{"compound": "YSc5Al3", "space_group": "P6_3/mcm", "method": "ML-r²SCAN", "plasma energy ħω_p [eV]": 2.4}